A fitted model's guesses for real and hypothetical materials (not calculations):

Task: estimate the ML-r²SCAN result for the (3-2-12) face of titanium aluminum sulfide (Ti<sub>6</sub>AlS) (R-3, No. 148).
Answer: E<sub>ad</sub> of H using r²SCAN -1.30 eV

Task: estimate the ML-r²SCAN result for the (10-10) face of Mg<sub>2</sub>GeN (P6<sub>3</sub>/mmc, No. 194).
Answer: E<sub>ad</sub> of H using r²SCAN -0.33 eV

Q: What does an ML model of the study of adsorption in HSE06 (starting from r2SCAN's structures) give for the (11-1) face of manganese vanadium sulfide (Mn<sub>2</sub>V<sub>3</sub>S<sub>8</sub>) (C2/m, No. 12)?
A: The HSE06 ΔE<sub>ads</sub>(F) is 0.08 eV.

Task: estimate the ML model of the study of adsorption in HSE06+D4 (starting from r2SCAN's structures) result for the (113) face of tantalum tin silicide (Ta<sub>2</sub>SnSi<sub>3</sub>) (Amm2, No. 38).
Answer: H adsorption energy (HSE06+D4) -0.68 eV

Q: What does an ML model of the study of adsorption in HSE06 (starting from r2SCAN's structures) give for the (111) face of titanium cobalt antimonide (F-43m, No. 216)?
A: The CO adsorption energy (HSE06) is -2.71 eV.

Task: estimate the ML-RPBE result for the (311) face of silver osmium silicide (Ag<sub>7</sub>OsSi<sub>16</sub>) (P222, No. 16).
Answer: RPBE adsorption energy of H -0.44 eV

Q: What does an ML model of the study of adsorption in HSE06+D4 (starting from r2SCAN's structures) give for the (10-1) surface of Hf5CrN6 (P-1)?
A: The H adsorption energy (HSE06+D4) is -0.73 eV.

Task: estimate the ML-RPBE result for the (011) surface of TiIrZn2 (Pmmn).
Answer: RPBE adsorption energy of H -0.41 eV

Q: What does ML-RPBE give for the (001) face of intermetallic WFeIr<sub>2</sub> (Pmmm, No. 47)?
A: The RPBE adsorption energy of O is -0.36 eV.

Task: estimate the ML model of the study of adsorption in HSE06 (starting from r2SCAN's structures) result for the (130) face of yttrium magnesium nitride (Y<sub>4</sub>MgN<sub>2</sub>) (Cmcm, No. 63).
Answer: HSE06 ΔE<sub>ads</sub>(S) -3.74 eV

Q: What does ML-r²SCAN give for the (210) face of nickel vanadium selenide (Ni<sub>2</sub>VSe<sub>4</sub>) (P-42m, No. 111)?
A: The CO adsorption energy using the regularized-restored SCAN (r²SCAN) functional is -1.02 eV.

Task: estimate the ML-r²SCAN result for the AuNb6Te(110) surface (Cmcm).
Answer: E<sub>ad</sub> of H using r²SCAN -0.94 eV